Machine-learning estimates for known or invented materials (not simulated directly):

Q: What does ML-r²SCAN give for SrFe2O4 (P2/m) (at 300 K)?
A: The κ_L (isotopically pure) is 7 W/m·K.

Q: What does ML-r²SCAN give for Li2BaW2O8 (P-1) (at 300 K)?
A: The κ_L (isotopically pure) is 1.6 W/m·K.

Q: What does ML-r²SCAN give for Li4Ag3Pd3O12Br (P-43n, no. 218) (absolute temperature 300 K)?
A: The κ_L (isotopically pure) is 6 W/m·K.

Q: What does ML-r²SCAN+U give for LiFeAsO4 (Fdd2, no. 43) (absolute temperature 300 K)?
A: The κ_L (isotopically pure) is 3 W/m·K.

Q: What does ML-r²SCAN give for Be3Al2Si6O18 beryl (temperature: 300)?
A: The r2SCAN-BTE orientationally averaged lattice thermal conductivity at room temperature in the isotopically pure limit is 17 W/m·K.

Q: What does ML-r²SCAN give for K3Na2AlGe2Se8 (C2, no. 5)?
A: The r2SCAN-BTE orientationally averaged lattice thermal conductivity at room temperature in the isotopically pure limit is 0.4 W/m·K.

Task: estimate the ML-r²SCAN+rVV10 result for Al6Zn3Te13 (P1).
Answer: r2SCAN-BTE orientationally averaged lattice thermal conductivity at room temperature in the isotopically pure limit 3 W/m·K

Q: What does ML-r²SCAN give for CaZnHf2O6 (R-3, no. 148) (absolute temperature 300 K)?
A: The κ_L (isotopically pure) is 4 W/m·K.